Learned estimates of DFT results for known or invented materials:

ML-r2SCAN+rVV10 gives non-crystalline PbYGe (atomic ratio Pb:Y:Ge = 60:12:28) (remark: a learned potential made the glass) a formation energy of -0.1 eV/atom.
ML-r2SCAN+rVV10 predicts that Si0.56Sb0.22Te0.22 glass (remark: a learned potential made the glass) has a formation energy of 0.1 eV/atom.
ML-r2SCAN+rVV10 predicts that GeTeS glass (atomic ratio Ge:Te:S = 35:25:40) (remark: a learned potential made the glass) has a formation energy of -0.1 eV/atom.
ML-r2SCAN+rVV10 predicts that amorphous Sb46Ga11Te21Se22 (remark: a learned potential made the glass) has a formation energy of -0.1 eV/atom.
ML-r2SCAN+rVV10 predicts that amorphous Ge49Si40Hf11 oxide (remark: a learned potential made the glass) has a formation energy of -2.4 eV/atom.
ML-r2SCAN+rVV10 predicts that AsSbTeSe glass (atomic ratio As:Sb:Te:Se = 17:24:37:22) (remark: a learned potential made the glass) has a formation energy of 0.0 eV/atom.
ML-r2SCAN+rVV10 predicts that AsSbSe glass (atomic ratio As:Sb:Se = 13:44:43) (remark: a learned potential made the glass) has a formation energy of -0.1 eV/atom.
ML-r2SCAN+rVV10 predicts that Si21.1Al7Li5.9Zn5.1O60.9 glass (remark: a learned potential made the glass) has a formation energy of -2.8 eV/atom.
ML-r2SCAN+rVV10 gives MgGaTe glass (atomic ratio Mg:Ga:Te = 26:11:63) (remark: a learned potential made the glass) a formation energy of -0.5 eV/atom.
ML-r2SCAN+rVV10 gives Y25.7Si9.9K4O60.4 glass (remark: a learned potential made the glass) a formation energy of -3.6 eV/atom.
ML-r2SCAN+rVV10 predicts that Hf22.7W8O69.3 glass (remark: a learned potential made the glass) has a formation energy of -3.2 eV/atom.
ML-DFT-r2SCAN predicts that amorphous Fe91Ca9 (remark: a learned potential made the glass) has a formation energy of 0.2 eV/atom.
ML-r2SCAN+rVV10 predicts that GeSbTe glass (atomic ratio Ge:Sb:Te = 16:16:68) (remark: a learned potential made the glass) has a formation energy of 0.0 eV/atom.
ML-DFT-r2SCAN predicts that CuTe glass (atomic ratio Cu:Te = 62:38) (remark: a learned potential made the glass) has a formation energy of 0.1 eV/atom.
ML-r2SCAN+rVV10 predicts that Zn0.53Ga0.25In0.13Si0.09O1.28 glass (remark: a learned potential made the glass) has a formation energy of -1.9 eV/atom.
ML-r2SCAN+rVV10 gives Sn21.9Ga7.7Zn4.8In2.2O63.4 glass (remark: a learned potential made the glass) a formation energy of -1.8 eV/atom.
ML-r2SCAN+rVV10 predicts that amorphous Ti59Sb25Zr16 oxynitride with 9% N (remark: a learned potential made the glass) has a formation energy of -2.8 eV/atom.
ML-DFT-r2SCAN predicts that amorphous Ti53Nb47 (remark: a learned potential made the glass) has a formation energy of 0.2 eV/atom.
ML-r2SCAN+rVV10 predicts that La36.2Na6.4O57.4 glass (remark: a learned potential made the glass) has a formation energy of -3.4 eV/atom.
ML-r2SCAN+rVV10 gives In17Si9.8Sn9.4O63.8 glass (remark: a learned potential made the glass) a formation energy of -2.1 eV/atom.
ML-r2SCAN+rVV10 predicts that Ti19.5Si8.1Nb4.9O67.5 glass (remark: a learned potential made the glass) has a formation energy of -3.1 eV/atom.
ML-r2SCAN+rVV10 gives amorphous Al55Sc45 oxynitride with 20% N (remark: a learned potential made the glass) a formation energy of -3.1 eV/atom.
ML-DFT-r2SCAN gives non-crystalline FeCoP (atomic ratio Fe:Co:P = 72:15:13) (remark: a learned potential made the glass) a formation energy of 0.0 eV/atom.
ML-r2SCAN+rVV10 predicts that Al34.6Hf5.6O53.2N6.6 glass (remark: a learned potential made the glass) has a formation energy of -3.1 eV/atom.
ML-r2SCAN+rVV10 predicts that B26.3Ca11.6Si6.7O37.7N17.8 glass (remark: a learned potential made the glass) has a formation energy of -2.3 eV/atom.
ML-r2SCAN+rVV10 gives TeS glass (atomic ratio Te:S = 65:35) (remark: a learned potential made the glass) a formation energy of 0.1 eV/atom.
ML-r2SCAN+rVV10 predicts that amorphous Al57Mg28Nb15 oxide (remark: a learned potential made the glass) has a formation energy of -3.1 eV/atom.
ML-r2SCAN+rVV10 gives AlSiC glass (atomic ratio Al:Si:C = 7:50:43, mass density 2.400 g cm⁻³) (remark: a learned potential made the glass) a formation energy of 0.3 eV/atom.
ML-DFT-r2SCAN predicts that non-crystalline WBaCo (atomic ratio W:Ba:Co = 84:12:4) (remark: a learned potential made the glass) has a formation energy of 0.6 eV/atom.
ML-r2SCAN+rVV10 predicts that Si28.9Ca13O33.2N25 glass (remark: a learned potential made the glass) has a formation energy of -2.3 eV/atom.
ML-r2SCAN+rVV10 predicts that Si22Sr6.4Ti5Hf2.1O64.5 glass (remark: a learned potential made the glass) has a formation energy of -3.2 eV/atom.
ML-r2SCAN+rVV10 predicts that AsCH glass (atomic ratio As:C:H = 27:60:13, mass density 2.766 g cm⁻³) (remark: a learned potential made the glass) has a formation energy of 0.4 eV/atom.